Surrogate-model predictions

{"compound": "BeO", "space_group": "P63mc", "system": "Br_int [+1], wurtzite", "method": "surrogate r2SCAN", "rate-limiting migration barrier [eV]": 1.86}
{"compound": "quartz-type GeO2", "system": "interstitial N atom carrying total charge +1", "method": "ML-estimated HSE06", "migration enthalpy [eV]": 1.6}